ML-HSE06 predicts that amorphous silicon-arsenic-sulfur (12 at.% Si, 30 at.% As and 58 at.% S) (remark: a learned potential made the glass) has an estimated band gap excluding tail states of 2.9 eV. ML-r2SCAN+D3 gives amorphous silicon-arsenic-tellurium-sulfur (5 at.% Si, 32 at.% As, 54 at.% Te and 9 at.% S) (remark: a learned potential made the glass) an estimated band gap excluding tail states of 1.1 eV. ML-HSE06 predicts that amorphous silicon-arsenic-selenium (38 at.% Si, 23 at.% As and 39 at.% Se) (remark: a learned potential made the glass) has an estimated band gap excluding tail states of 2.3 eV. ML-r²SCAN predicts that amorphous Y51As26Mg23 oxide (remark: a learned potential made the glass) has an estimated band gap including tail states of 3.8 eV. ML-r²SCAN gives a-Ga39.4Ti1.6O51.8N7.1 (remark: a learned potential made the glass) an estimated band gap including tail states of 2.7 eV. ML-r²SCAN gives a-Si32.9Al2.5O54.9N9.7 (remark: a learned potential made the glass) an estimated band gap including tail states of 4.2 eV. ML-r2SCAN+D3 gives amorphous tellurium-selenium (88 at.% Te and 12 at.% Se) (remark: a learned potential made the glass) an estimated band gap excluding tail states of 0.9 eV. ML-HSE06 predicts that amorphous germanium-antimony-selenium-sulfur (25 at.% Ge, 27 at.% Sb, 27 at.% Se and 21 at.% S) (remark: a learned potential made the glass) has an estimated band gap excluding tail states of 1.7 eV.